Approximate values from a learned model for materials that may not exist.

Within ML-r²SCAN+rVV10 with HSE06 band edges, Fm-3m Ca(100) on P42/mnm MgF2(100) (remark: this method failed a lab check) is found to have an electron injection barrier of 1.43 eV.
orthorhombic LaOS(110) with a rhombohedral NiS(11$\bar{2}$0) overlayer was studied in ML-r²SCAN+rVV10 with HSE06 band edges (remark: this method failed a lab check), where its electron injection barrier equals 2.47 eV.
monoclinic TiS$_{3}$(001) with a hexagonal La(0001) overlayer was studied in ML-r²SCAN+rVV10 with HSE06 band edges (remark: this method failed a lab check), where its electron injection barrier equals 0.01 eV.
P4/mmm Sr2Nb5O9(001) on 6H SiC(10-10) was studied in ML-r²SCAN+rVV10 with HSE06 band edges (remark: this method failed a lab check), where its electron injection barrier equals 1.49 eV.
Within ML-r²SCAN+rVV10 with HSE06 band edges, Fm-3m TiN(100) on I-42d CuInTe2(110), fit 2 (remark: this method failed a lab check) is found to have an electron injection barrier of 0.49 eV.
half-Heusler YPtSb(110) with a face-centered cubic Pd(100) overlayer was studied in ML-r²SCAN+rVV10 with HSE06 band edges (remark: this method failed a lab check), where its electron injection barrier equals 0.72 eV.
Fddd TiSi2(111) on Fm-3m MnO(100) was studied in ML-r²SCAN+rVV10 with HSE06 band edges (remark: this method failed a lab check), where its electron injection barrier equals 1.33 eV.
Within ML-r²SCAN+rVV10 with HSE06 band edges, rhombohedral CaCN$_{2}$(11$\bar{2}$0) with a face-centered cubic Au(111) overlayer, fit 2 (remark: this method failed a lab check) is found to have an electron injection barrier of 3.42 eV.
orthorhombic BaI$_{2}$(100) with a cubic MgAg(110) overlayer was studied in ML-r²SCAN+rVV10 with HSE06 band edges (remark: this method failed a lab check), where its electron injection barrier equals 1.15 eV.
Within ML-r²SCAN+rVV10 with HSE06 band edges, cubic Ca$_{3}$SnO(100) with a CrSi2-type NbGe$_{2}$(10$\bar{1}$0) overlayer (remark: this method failed a lab check) is found to have an electron injection barrier of 0.74 eV.
orthorhombic Cs$_{2}$S$_{3}$(110) with a rutile-type IrO$_{2}$(110) overlayer was studied in ML-r²SCAN+rVV10 with HSE06 band edges (remark: this method failed a lab check), where its electron injection barrier equals 1.81 eV.
orthorhombic perovskite YScO$_{3}$(110) with a hexagonal NdGa$_{2}$(0001) overlayer was studied in ML-r²SCAN+rVV10 with HSE06 band edges (remark: this method failed a lab check; 4f levels left out), where its electron injection barrier equals 1.98 eV.
rhombohedral TlErS$_{2}$(0001) with a hexagonal Cr$_{2}$AlC(0001) overlayer was studied in ML-r²SCAN+rVV10 with HSE06 band edges (remark: this method failed a lab check; 4f levels left out), where its electron injection barrier equals 1.17 eV.
Within ML-r²SCAN+rVV10 with HSE06 band edges, P-3m1 Ni2In3(10-10) on I41/a SrMoO4(001) (remark: this method failed a lab check) is found to have an electron injection barrier of 0.68 eV.
Within ML-r²SCAN+rVV10 with HSE06 band edges, Fm-3m DyH2(110) on Fm-3m SrO(100) (remark: this method failed a lab check; 4f levels left out) is found to have an electron injection barrier of 0.60 eV.
Within ML-r²SCAN+rVV10 with HSE06 band edges, Fm-3m Ag(110) on I-42d CuGaTe2(110) (remark: this method failed a lab check) is found to have an electron injection barrier of 0.81 eV.
hexagonal BaAgP(10$\bar{1}$0) with a hexagonal Ru(10$\bar{1}$1) overlayer was studied in ML-r²SCAN+rVV10 with HSE06 band edges (remark: this method failed a lab check), where its electron injection barrier equals 0.67 eV.
Fm-3m Pt(111) on P4/nmm Ba2OTe(001), fit 2 was studied in ML-r²SCAN+rVV10 with HSE06 band edges (remark: this method failed a lab check), where its electron injection barrier equals 0.65 eV.
cubic BaSnO$_{3}$(100) with a hexagonal TaSi$_{2}$(0001) overlayer was studied in ML-r²SCAN+rVV10 with HSE06 band edges (remark: this method failed a lab check), where its electron injection barrier equals -0.48 eV.
Fd-3m TiW(110) [bcc (110)] on Fm-3m CaF2(110), fit 2 was studied in ML-r²SCAN+rVV10 with HSE06 band edges (remark: this method failed a lab check), where its electron injection barrier equals 2.42 eV.
Pm-3m YB6(111) on Fm-3m LiBr(100) was studied in ML-r²SCAN+rVV10 with HSE06 band edges (remark: this method failed a lab check), where its electron injection barrier equals 2.98 eV.
Within ML-r²SCAN+rVV10 with HSE06 band edges, orthorhombic FeP$_{2}$(010) with an orthorhombic HfSi(001) overlayer (remark: this method failed a lab check) is found to have an electron injection barrier of 0.28 eV.
Within ML-r²SCAN+rVV10 with HSE06 band edges, cubic Rb$_{2}$S(111) with an α-Ga(100) overlayer (remark: this method failed a lab check) is found to have an electron injection barrier of 1.17 eV.
Within ML-r²SCAN+rVV10 with HSE06 band edges, tetragonal PbTiO$_{3}$(100) with an orthorhombic PtSi(100) overlayer (remark: this method failed a lab check) is found to have an electron injection barrier of 0.42 eV.
Within ML-r²SCAN+rVV10 with HSE06 band edges, cubic AlAs(100) with a cubic Nb$_{3}$Sn(100) overlayer (remark: this method failed a lab check) is found to have an electron injection barrier of 0.95 eV.
proustite Ag$_{3}$AsS$_{3}$(11$\bar{2}$0) with a tetragonal Mo$_{2}$B(001) overlayer was studied in ML-r²SCAN+rVV10 with HSE06 band edges (remark: this method failed a lab check), where its electron injection barrier equals 1.16 eV.
monoclinic NiPS$_{3}$(001) with a Fe2P-type Pd$_{2}$Si(0001) overlayer was studied in ML-r²SCAN+rVV10 with HSE06 band edges (remark: this method failed a lab check), where its electron injection barrier equals 0.90 eV.
Within ML-r²SCAN+rVV10 with HSE06 band edges, monoclinic ScNbO$_{4}$(010) with a face-centered cubic Al(100) overlayer (remark: this method failed a lab check) is found to have an electron injection barrier of 0.54 eV.
Fm-3m ThSe(100) on Fm-3m Rb2O(111) was studied in ML-r²SCAN+rVV10 with HSE06 band edges (remark: this method failed a lab check), where its electron injection barrier equals 1.76 eV.
P42/mnm MoO2(100) on P4/nmm WO3(001) was studied in ML-r²SCAN+rVV10 with HSE06 band edges (remark: this method failed a lab check), where its electron injection barrier equals -0.61 eV.
rhombohedral RhF$_{3}$(10$\bar{1}$1) with a hexagonal CuS(0001) overlayer was studied in ML-r²SCAN+rVV10 with HSE06 band edges (remark: this method failed a lab check), where its electron injection barrier equals 1.45 eV.
Within ML-r²SCAN+rVV10 with HSE06 band edges, zircon-type CaCrO$_{4}$(100) with a pyrite-type PdSb$_{2}$(100) overlayer (remark: this method failed a lab check) is found to have an electron injection barrier of 0.31 eV.